Approximate values from a learned model:

Q: What does ML-r²SCAN+rVV10 give for Na3Cr3Hg2AuI12 (C2/c)?
A: The bulk modulus K is 16.6 GPa.